Machine-learning estimates, not calculations

estimated r2SCAN gives migration of interstitial Sn in GaSb (space group F-43m) (zinc-blende, charge -2) a diffusion barrier of 0.91 eV.

surrogate r2SCAN predicts that O hopping via vacancies in SiC (space group P63mc) (4H, on C's site, paired with a vacancy of C, charge -2) has a migration barrier of 3.75 eV.

ML-predicted HSE06 predicts that N on O's site next to interstitial Na in α-Al2O3 (space group R-3c) has a binding energy of the complex formed via N_O(-1) + Na_i(-1) → N_O–Na_i(-2) of 0.09 eV.

estimated HSE06 gives interstitial Hf atoms in charge state +1 in InGaAs2 (ordered zinc-blende) a migration barrier of 1.43 eV.

ML-predicted HSE06 predicts that the 1NN complex of the Be_C substitutional defect with the N_i defect in C (space group Fd-3m) (remark: shallow levels aren't counted) has a transition level above valence band (0/-1) of 2.28 eV.

ML-HSE06 gives the Te_O-Zn_Sn pair in rutile SnO2 (space group P42/mnm) a binding energy (attraction positive) for Te_O(+2) + Zn_Sn(-2) → Te_O–Zn_Sn(0) of 2.95 eV.

ML-predicted HSE06 gives a complex of one Zr atom in place of a host Ga atom and a vacancy left by a missing Ga atom at nearest-neighbour separation in zinc-blende GaAs (space group F-43m) a complex binding energy for total charge -1 of 0.8 eV.

estimated HSE06 predicts that Si occupying one Hf site with Li occupying one Hf site as its nearest neighbour in monoclinic HfO2 (remark: shallow levels aren't counted) has a distance of the -1/-3 level below the conduction band of 3.82 eV.

ML-predicted HSE06 predicts that one Be atom in an interstitial position and La on the Zr sublattice side by side in m-ZrO2 has a charge-conserving binding energy for La_Zr(-1) + Be_i(+2) → La_Zr–Be_i(+1) of 0.62 eV.

ML-predicted HSE06 gives vanadium at an interstitial site paired with an oxygen-for-selenium substitution in 2H-tungsten diselenide (remark: shallow levels aren't counted) a (+/2+) defect level above the top of the valence band of 0.86 eV.

ML-estimated HSE06 gives the Al_Ge-Cl_O complex in tetragonal GeO2 a complex binding energy with E_F at the valence band's top of 0.42 eV.

ML-HSE06 gives N at an interstitial site in the first coordination shell of Ba on the Sc sublattice in cubic Sc2O3 (space group Ia-3) a binding energy (positive if they attract) (Ba_Sc(-1) + N_i(-1) → Ba_Sc–N_i(-2)) of 0.14 eV.

surrogate HSE06 predicts that Si on O's site next to interstitial Fe in crystalline InGaZnO4, with Ga and Zn ordered in rows (remark: shallow levels aren't counted) has an energy of the +4/+2 transition above the valence band top of 1.03 eV.

ML-estimated HSE06 predicts that one Pd atom in place of a host Si atom with B at a site normally held by Si as its nearest neighbour in c-Si has a binding energy of the pair in charge state +1 of 0.71 eV.

ML-predicted HSE06 predicts that a complex of Zn in place of one Ge atom and a V_Ge vacancy in germanium (remark: shallow levels aren't counted) has a -1/-2 charge-state transition energy above the VBM of 0.29 eV.

ML-estimated HSE06 gives Al on La's site next to Be on La's site in A-La2O3 a binding energy for Al_La(0) + Be_La(-1) → Al_La–Be_La(-1) of 0.26 eV.

ML-HSE06 predicts that a nearest-neighbor pair of zinc at an indium site and beryllium replacing an indium atom in bixbyite In2O3 has an association energy for Be_In(+1) + Zn_In(+1) → Be_In–Zn_In(+2) of 0.83 eV.

ML-HSE06 gives the Be_Zn-Hf_Zn pair in wurtzite ZnO a neutral complex dissociation energy of 0.16 eV.

ML-predicted HSE06 predicts that the nearest-neighbour pair of the B_Ge substitutional defect and substitutional S on the Ge site in zinc-blende SiGe (space group F-43m) (an ordered alloy) has a binding energy (positive if they attract) (B_Ge(-1) + S_Ge(+1) → B_Ge–S_Ge(0)) of 0.28 eV.

ML-estimated HSE06 predicts that the Be-on-Si substitution as a nearest neighbour of S occupying one O site in α-quartz SiO2 (space group P3221) has a defect-pair binding energy for Be_Si(0) + S_O(+1) → Be_Si–S_O(+1) of 5.01 eV.

estimated HSE06 predicts that Fe at a site normally held by Ga immediately neighbouring one P atom in place of a host O atom in β-Ga2O3 (space group C2/m) has a binding energy (positive if they attract) (Fe_Ga(0) + P_O(0) → Fe_Ga–P_O(0)) of 0.36 eV.

estimated r2SCAN predicts that substitutional As on the O sublattice diffusing with a O vacancy [-1] in TiO2 (rutile) has a rate-limiting migration barrier of 2.49 eV.

ML-predicted HSE06 predicts that the Te_O-N_i complex in Hf0.5Zr0.5O2 in hafnia's polar orthorhombic form, with Hf and Zr in alternate (001) planes (remark: shallow levels aren't counted) has a transition level above valence band (+3/+1) of 2.03 eV.

ML-estimated HSE06 predicts that one Ga atom in place of a host Al atom next to an interstitial C atom in wurtzite AlN (remark: shallow levels aren't counted) has a thermodynamic +4/+2 level above the valence band of 0.68 eV.